CrMoN4 (space group P-6m2), temperature: 300 by ML-r2SCAN meta-GGA → mean lattice thermal conductivity with one isotope of each element at 300 K by the Boltzmann equation in r2SCAN 154 W/(m K)
Zn4MnTe4S (space group I-4), at 300 K by ML-r²SCAN+rVV10 → isotopically pure lattice thermal conductivity 9 W/(m K)
K4LiIrSn9 (space group P-31m), temperature: 300 by ML-r2SCAN meta-GGA → mean lattice thermal conductivity with one isotope of each element at 300 K by the Boltzmann equation in r2SCAN 0.6 W/(m K)
Al2SeS2 (space group I41md) by ML-r2SCAN meta-GGA → mean lattice thermal conductivity with one isotope of each element at 300 K by the Boltzmann equation in r2SCAN 5 W/(m K)
MgV2O6 (magnesium metavanadate) (space group C2/c), at 300 K by ML-r2SCAN meta-GGA → isotopically pure lattice thermal conductivity 3 W/(m K)
Gd5C2Cl9 (space group P21/c) by ML-r2SCAN meta-GGA → mean lattice thermal conductivity with one isotope of each element at 300 K by the Boltzmann equation in r2SCAN 0.7 W/(m K)
K3CeAs2 (space group P-3m1), at 300 K by ML-r2SCAN meta-GGA → isotopically pure lattice thermal conductivity 1.2 W/(m K)
Rb4YNp3S8 (space group R-3m), at 300 K by ML-r²SCAN+rVV10 → isotopically pure lattice thermal conductivity 3 W/(m K)